Cu2MgSnTe4 in No. 121, vacancy on the copper sublattice by ML-DD-RSH-CAM (remark: further charges may be stable) -> (0/-1) thermodynamic transition level above the valence band edge 0.02 eV
LiCuO in No. 139, nickel-on-copper substitution by ML-r2SCAN with HSE06 band edges (remark: further charges may be stable) -> (0/-1) thermodynamic transition level above the valence band edge 1.97 eV